A fitted model's guesses for materials that may not exist (not simulated directly).

ML-HSE06 + SOC run on InₓGa₁₋ₓN (x = 0.25)/In₀.₀₆₂₅Al₀.₃₇₅Ga₀.₅₆₂₅N interface, (0001) orientation, at the in-plane lattice constant of Al₀.₁₈₇₅Ga₀.₈₁₂₅N (remark: this method failed a lab check) finished: conduction band step from the first layer to the second layer = 0.92 eV
ML-r²SCAN with HSE06 band edges run on Cr3Ge on Ge(111) (remark: this method failed a lab check) finished: electron barrier height = 0.59 eV